Predictions of a model fitted to DFT for materials that may not exist (not calculations):

With ML-HSE06 hybrid DFT, we obtain for Al1 Au1 Se4 Sn1 (#82) an estimated band gap of 1.4 eV.

Calculations on amorphous Si53La24Sc23 oxynitride with 27% N with ML-HSE06 hybrid DFT (remark: a learned potential made the glass) yield an estimated gap with tail states of 4.4 eV.

Calculations on Ca1 Ga2 Pt2 Sc1 (#164) with ML-r2SCAN meta-GGA yield a shear modulus of 35 GPa.

Calculations on the (101) surface of Fe5 Si4 W1 (#123) with ML-RPBE yield an adsorption energy of OH by RPBE of -0.8 eV.

With ML-r2SCAN meta-GGA, we obtain for amorphous P41Ge24S35 (remark: a learned potential made the glass) a static dielectric constant of 11.

Calculations on Sb_Sn in Nb2 O6 Sn1 (#15) with ML-HSE06 hybrid DFT (remark: further charges may be stable) yield a transition level above valence band (0/-1) of 2.4 eV.

With an ML model of a dielectric-dependent hybrid + spin-orbit coupling, we obtain for β-Al0.75Ga1.25O3/β-AlScO3, coherently strained to (−201)-oriented β-Al0.25Ga1.75O3 (remark: this method failed a lab check) an electron barrier from the first layer into the second of 1.0 eV.

With ML-r2SCAN meta-GGA, we obtain for the (011) surface of O5 Ta1 V1 (#62) (from the bulk band edges) an ionization potential of 9.5 eV.

With ML-r2SCAN meta-GGA, we obtain for Cr1 Ir1 Pt2 (#123) a formation energy of -0.3 eV/atom.

With ML-r2SCAN meta-GGA, we obtain for the ReTi/amorphous ZrO2 interface (remark: a learned potential made the glass) a unrelaxed work of separation of 4.0 J/m².

With ML-r2SCAN meta-GGA, we obtain for amorphous SiO2/HfO2 with a mixed-oxide dipole layer (50% P, 50% Y) (remark: a learned potential made the glass; this method failed a lab check; the HfO2 is largely crystalline) a threshold shift of -0.33 V.

Calculations on Cd1 Ge1 S3 (#38) with ML-r²SCAN+rVV10 yield an electron effective mass of 0.3 m_e.

With ML-r²SCAN with HSE06 band edges, we obtain for Ni_Mg in Be1 Mg1 N4 Si2 (#82) (remark: further charges may be stable) a transition level above valence band (+1/0) of 1.5 eV.

With ML-DFT (PBEsol), we obtain for LiLaSi (P63/mmc) a bulk modulus of 56 GPa.

With ML-r2SCAN meta-GGA, we obtain for Cs2 F6 K3 Rb1 (#12) a hole mass of 7 m_e.

With ML-r²SCAN+rVV10, we obtain for ZnPd(SH3)4(Hf2O4)2·4H2O (#23) an electron effective mass of 6 m_e.

Calculations on glassy Si0.85Y0.15O1.4N0.35 with ML-r2SCAN meta-GGA (remark: a learned potential made the glass) yield a formation energy of -2.6 eV/atom.

With ML-HSE06 + spin-orbit coupling, we obtain for Zn0.3125Cd0.125Mg0.5625S0.4375Se0.5625/In0.6875Ga0.3125As0.4375Sb0.5625, coherently strained to (110)-oriented GaSb (remark: this method failed a lab check) a hole barrier from the first layer into the second of -1.8 eV.

With ML-r²SCAN+rVV10, we obtain for the In(101)–1L GaTe interface a unrelaxed work of separation of 0.3 J/m².

With ML-r2SCAN meta-GGA, we obtain for HoPtAl2 (Cmcm) a shear modulus of 64 GPa.

Calculations on Ba2 Mo1 O6 Zn1 (#166) with ML-r²SCAN+U yield an electron effective mass of 1.9 m_e.

With ML-r²SCAN+rVV10 with HSE06 band edges, we obtain for Ti_Bi in Bi1 Ga1 S5 Ti1 (#62) (at the allowed chemical potentials that minimize its formation energy) (remark: further charges may be stable) a formation energy with Fermi level in mid gap of 0.8 eV.

Calculations on P-4m2 InGaAs2(100) [zincblende (110)] on F-43m CdS(100) with ML-r²SCAN+rVV10 (remark: this method failed a lab check) yield a work of separation of 0.9 J/m².

With ML-r²SCAN+rVV10 with HSE06 band edges, we obtain for hexagonal MoS2(0001) on orthorhombic Sr2Nb2O7(010) a valence offset (film less substrate) of 1.9 eV.

Calculations on a TiPt8/AlGaN2(10-10) Schottky contact with ML-r²SCAN with HSE06 band edges (remark: this method failed a lab check) yield an electron barrier of 2.0 eV.

Calculations on the (31-2) surface of Ag5Au4Sc2 (C2/m) with an ML model of the study of adsorption in HSE06 (starting from r²SCAN's structures) yield an adsorption energy of H by HSE06 of -0.2 eV.

With ML-r²SCAN with HSE06 band edges, we obtain for Cl_O in F2 O3 W1 Zn1 (#63) (remark: further charges may be stable) a transition level above valence band (0/-1) of 4.9 eV.

Calculations on MgGe2Te3 (Immm) with ML-HSE06 hybrid DFT yield an estimated band gap of 0.6 eV.

With ML-r2SCAN meta-GGA, we obtain for the dilute limit of Ti doping in Ru (#194) a heat of solution from its element of -1.1 eV.

With ML-r²SCAN+U, we obtain for Co1 O8 Rb1 Se2 (#82) a formation energy of -1.0 eV/atom.

With ML-HSE06 hybrid DFT, we obtain for glassy Ga12Si33Se55 (at.%) (remark: a learned potential made the glass) an estimated gap without tail states of 2.5 eV.

With ML-r²SCAN+rVV10 with HSE06 band edges, we obtain for F-43m CdTe(100) on Fm-3m BaO(100) a valence offset (film less substrate) of 0.9 eV.